Task: estimate the ML-r2SCAN meta-GGA result for Y3TiV2Cr4 (P3).
Answer: compression modulus 63 GPa

Task: estimate the ML-r2SCAN meta-GGA result for Bi4Ru6Te19 (P1, triclinic).
Answer: compression modulus 54 GPa

Task: estimate the ML-r²SCAN+rVV10 result for Y2PbTe (R-3m, rhombohedral).
Answer: compression modulus 58 GPa

Q: What does ML-r2SCAN meta-GGA give for Na2CuPS4 (C2, monoclinic)?
A: The compression modulus is 28.5 GPa.

Task: estimate the ML-DFT (PBEsol) result for ScRuSi (Pnma).
Answer: compression modulus 163 GPa

Q: What does ML-r2SCAN meta-GGA give for Ba4Pd3Cu (Im-3m, cubic)?
A: The compression modulus is 35.4 GPa.

Task: estimate the ML-r2SCAN meta-GGA result for Gd3Mg6NiAg2 (Pca2_1, orthorhombic).
Answer: compression modulus 53 GPa

Q: What does ML-r2SCAN meta-GGA give for LaZrCo2Ge (Imm2, orthorhombic)?
A: The compression modulus is 101 GPa.